Values estimated by a neural network for possibly hypothetical materials

With ML-r²SCAN+rVV10 with HSE06 band edges, we obtain for AlGaN₂(010) [wurtzite (10-10)] on cubic CdSe(110) an Ev(AlGaN₂) - Ev(CdSe) of -0.85 eV.
Calculations on P-3m1 Ge2Sb2Te5(0001) on I41/a HfGeO4(001) with ML-r²SCAN+rVV10 with HSE06 band edges yield an Ev(Ge₂Sb₂Te₅) - Ev(HfGeO₄) of 4.19 eV.
Calculations on ZnGeP₂(100) on SrMoO₄(001) with ML-r²SCAN+rVV10 with HSE06 band edges yield an Ev(ZnGeP₂) - Ev(SrMoO₄) of 3.74 eV.
Calculations on KI(100) on RuB₄(001) [Pnma] with ML-r²SCAN+rVV10 with HSE06 band edges yield an Ev(KI) - Ev(RuB₄) of -1.94 eV.